Estimates, from a fitted model

Columns: ML-estimated Vickers hardness [GPa]; ML-estimated enthalpy of formation ΔH_f [eV/atom]; ML-estimated highest phonon frequency [THz]; ML-estimated shear modulus [GPa]
NbOP | 12 -1.74 18.0 100
Y0.92Ho0.08H1.9 (Fm-3m, #225) | 3.6 -0.77 34.8 56
Cl14Nb2S (P2_1/c, #14) | 1.0 -1.01 16.3 5.7
Rh3Sm | 2.9 -0.51 7.02 54
CrSi4 (Pnnm, #58) | 11 -0.17 13.9 134
Cu2ZnGe0.92Si0.08Se4 | 3.1 -0.45 10.0 28.8
Ta0.8Zr0.2C0.93 | 20 -0.83 19.7 213
Nb0.9135Ta0.1015Te2 | 2.0 -0.50 7.88 25.1
LuNbTa | 2.8 -0.02 6.42 34.2
Ti2.4Ta0.6Zn3C | 7.5 -0.50 19.0 90
Si0.4In0.6 | 2.7 0.05 8.91 23.6
IrNd (Cmcm, #63) | 3.2 -0.62 4.81 28.2
C5NbSbSrTiZr | 13 -0.55 26.2 89
CSnTa2 | 4.4 -0.45 18.5 84
BaFeCuS3 | 2.1 -1.20 11.5 22.1
InIr6Mg2 | 6.2 -0.24 9.17 76
Gd2H2C | 5.2 -0.64 31.4 48.3
Mn0.14TePb0.86 | 0.56 -0.37 2.26 21.1
B0.42ScRh3C0.58 | 7.7 -0.70 19.3 92
LiNbZr | 1.9 0.01 10.8 27.5
C12S | 25 0.09 52.2 59
HoSi6V6 | 12 -0.57 14.5 117
Cu12Sb3.99Sc0.01S13 | 2.2 -0.33 10.0 13.3
AgLaS3Sr | 2.1 -1.88 8.06 28.8
YAu6 | 2.4 -0.37 5.46 31.3
Mn0.8Fe0.2TiO3 | 6.9 -2.78 21.1 66
La0.52Ca0.48B6 (Pm-3m, #221) | 30 -0.46 34.8 146
P7Re3 | 15 -0.47 15.9 144
CoEr3Si3Zr2 | 7.8 -0.80 9.61 64
CdCoLa4 | 1.8 -0.21 4.85 16.0
FMoNbTaW (Im-3m, #229) | 6.9 -0.75 11.9 95
PrP0.08Co1.8As1.92 | 5.0 -0.81 8.65 56